# Predictions of a model fitted to DFT for materials that may not exist (not first-principles results)

NaNb5Se8 (C2/m); ML-r2SCAN meta-GGA; transverse speed of sound: 2.32 km/s
NiMo2O5 (Pbcn); ML-r2SCAN meta-GGA; transverse speed of sound: 3.73 km/s
Sr6CuAu (I4/mmm); ML-r2SCAN meta-GGA; transverse speed of sound: 1.65 km/s
Ta3Mn3Fe8Ge4 (F-43m); ML-r2SCAN meta-GGA; transverse speed of sound: 2.92 km/s
Zr3NiAgRuC2 (P4/mmm); ML-r2SCAN meta-GGA; transverse speed of sound: 3.43 km/s
La2AsP (R-3m); ML-r2SCAN+rVV10; transverse speed of sound: 2.92 km/s
Sc2ZnTc4Pt18Au5 (Ima2); ML-r2SCAN meta-GGA; transverse speed of sound: 2.01 km/s
Y6HfTa5Ag8W4 (R-3m); ML-r2SCAN meta-GGA; transverse speed of sound: 2.06 km/s
Ti3V3NiPt2Au3 (P4mm); ML-r2SCAN meta-GGA; transverse speed of sound: 2.33 km/s
Hf4Sc2Ta2V7Ni3 (Pmma); ML-r2SCAN meta-GGA; transverse speed of sound: 2.45 km/s
YInTe (P4/nmm); ML-r2SCAN+rVV10; transverse speed of sound: 1.94 km/s
ZrPbS3 (Pnma); ML-r2SCAN+rVV10; transverse speed of sound: 1.95 km/s
PPt4 (I4/m); ML-r2SCAN meta-GGA; transverse speed of sound: 1.70 km/s
Sr3YTi2O9 (P-3m1); ML-r2SCAN meta-GGA; transverse speed of sound: 4.06 km/s
Na5Sc8Ge5As4Au2 (P-6m2); ML-r2SCAN meta-GGA; transverse speed of sound: 2.67 km/s
Ba2ZnGe2 (C2/m); ML-r2SCAN meta-GGA; transverse speed of sound: 2.18 km/s
Ca2FeSO4 (Cc); ML-r2SCAN+U; transverse speed of sound: 2.92 km/s
La5GeSb (P4/mmm); ML-r2SCAN meta-GGA; transverse speed of sound: 1.85 km/s
TiRhIrGa (I-4m2); ML-r2SCAN meta-GGA; transverse speed of sound: 2.96 km/s
K26Y3C15Br2O24 (P312); ML-r2SCAN+rVV10; transverse speed of sound: 2.53 km/s
MoOCl3 (P-421m); ML-r2SCAN+U+rVV10; transverse speed of sound: 1.79 km/s
Ni3Ag (Pmmn); ML-r2SCAN meta-GGA; transverse speed of sound: 2.45 km/s
C7H8GaIN2O2 (P-1); ML-r2SCAN+rVV10; transverse speed of sound: 1.60 km/s
C14H11YN2O11 (P-1); ML-r2SCAN+rVV10; transverse speed of sound: 2.49 km/s